Machine-learning estimates, not calculations

* VP(10-10)/Li2PdO2(001) junction: surrogate r2SCAN+rVV10 (remark: this method failed a lab check: work of separation) work of separation 0.36 J/m²
* BeS(110)/Rb2PbCl6(111) junction: surrogate r2SCAN+rVV10 work of separation 0.21 J/m²
* FePd(001)/CaP(10-10) junction: surrogate r2SCAN+rVV10 (remark: this method failed a lab check: work of separation) work of separation 2.32 J/m²
* Ag(100)/NbGa3(112) junction: surrogate r2SCAN+rVV10 work of separation 2.09 J/m²
* trigonal La2O3(0001)/NaYS2(10-11) junction: surrogate r2SCAN+rVV10 work of separation 0.92 J/m²
* TiTc(100)/bcc W(100) junction: surrogate r2SCAN+rVV10 work of separation 8.88 J/m²
* TlSbTe2(0001)/Ga2Te5(100) junction: surrogate r2SCAN+rVV10 work of separation 0.28 J/m²
* Th(110)/NiSi(111) junction: surrogate r2SCAN+rVV10 work of separation 3.39 J/m²
* Cr2AlC(0001)/Li(100) junction: surrogate r2SCAN+rVV10 work of separation 2.22 J/m²
* Hf(0001)/Cu3Sn(001) junction: surrogate r2SCAN+rVV10 work of separation 3.34 J/m²
* KN3(001)/PtAs2(100) junction: surrogate r2SCAN+rVV10 work of separation 0.62 J/m²
* Pm-3m CoAl(110) on Fdd2 Sr3As4(110): surrogate r2SCAN+rVV10 (remark: this method failed a lab check: work of separation) work of separation 1.46 J/m²
* NbTe4(100)/Ti3InN(100) junction: surrogate r2SCAN+rVV10 work of separation 1.91 J/m²
* LaPd3(100)/Cu2GeTe3(010) junction: surrogate r2SCAN+rVV10 work of separation 1.82 J/m²
* Sr3BiN(110)/MnS(100) junction: surrogate r2SCAN+rVV10 work of separation 0.75 J/m²
* NdHg(110)/CaTiO3(100) junction: surrogate r2SCAN+rVV10 (remark: this method failed a lab check: work of separation) work of separation 1.88 J/m²